ScNbRh2Bi2 [Pmn21]; ML-DFT-r2SCAN; C13 94 GPa
scandium copper oxide ScCu₂O₄ [I4₁/a, tetragonal]; ML-DFT-r2SCAN; C13 131 GPa
BeP₂Se₃O₃ [R3, rhombohedral]; ML-r2SCAN+rVV10; C13 11 GPa
Cs₂SiTe₄ [C2/m, monoclinic]; ML-r2SCAN+rVV10; C13 8 GPa